formula & symmetry & theory & binding energy per atom relative to free atoms (SOC included) [eV per atom] \\
\hline
VZrN2 & I41/amd, no. 141 & ML-r²SCAN & 6.54 \\